Estimates for ideal, clean interfaces

Formula  Theory  Remark  Separation work [J m⁻²]
Fd-3m YPt2(110) on P63/mmc MoS2(0001)  ML-r2SCAN+rVV10  this method failed a lab check: work of separation  1.39
C2/m Ti8Se3(20-1) on I4/mmm Ca4As2O(001)  ML-r2SCAN+rVV10  this method failed a lab check: work of separation  1.46
TiB2(10-12) [P6/mmm] on Mg3Sb2(10-11) [P-3m1]  ML-r2SCAN+rVV10  this method failed a lab check: work of separation  1.85
Pmmn RuB2(100) on Pbam Ru5Si3(110)  ML-r2SCAN+rVV10  -  4.86
SrHg(110) [Pm-3m] on LaRu2(100) [Fd-3m]  ML-r2SCAN+rVV10  -  1.89
Co2MnSi(110) [Fm-3m] on NaLuS2(10-14) [R-3m]  ML-r2SCAN+rVV10  this method failed a lab check: work of separation  1
HfN(100) [Fm-3m] on PrH2(110) [Fm-3m]  ML-r2SCAN+rVV10  -  1.36
TaN(100) [Fm-3m] on Zr2Ni(110) [I4/mcm]  ML-r2SCAN+rVV10  -  3.26